Please note that all values here are machine-learned estimates of the indicated method's results, not actual calculations or measurements. Some random noise has been added.

The predicted pair stabilization energy (energy saved by combining two neutral defects into a neutral complex) for Si (Fd-3m) containing substitutional Bi and W at an interstitial site as nearest neighbours, using ML-predicted HSE06, is about -0.10 eV.
Within ML-predicted r2SCAN+rVV10, the work of separation (relaxed, with the impurity staying on whichever surface gives the lower energy) for In(101) on NaF(001) (rock salt structure) with an amount of H equivalent to 1/4 ML where the two meet (remark: this method failed a lab check: a work of adhesion's change between two substrates) comes to 0.1 J/m2.
The table lists the ML-predicted HSE06 binding energy (cost of moving the two defects far apart, all species neutral) for a defect pair in zinc-blende GaP with a vacancy on the Ga sublattice next to the Cr_i defect as 4.7 eV.
According to ML-predicted HSE06, the trapping energy (energy released when the neutral cluster binds one more neutral interstitial) for the Al_i defect trapped by the vacancy-dopant cluster PV in silicon equals 5.81 eV.
The ML-predicted r2SCAN number for the interface segregation energy (referenced to the dopant inside the semiconductor, negative if the best interface site attracts it) of the Sb_Ge substitutional defect placed at the amorphous La0.6Al0.4O1.5-on-Ge(001) interface (remark: an idealized interface; a learned potential made the glass) is -0.49 eV.
Checked the ML-predicted r2SCAN best-site segregation energy (interface minus semiconductor interior) for one C atom in an interstitial position where Yb3Ge5 meets Ge(111) (remark: an idealized interface) and got about -2.5 eV.
The defect-pair binding energy (all species neutral, positive for attraction) that ML-predicted HSE06 assigns to Al at an interstitial site adjacent to Te substituting for Sb in GaSb (F-43m) is about 0.8 eV.
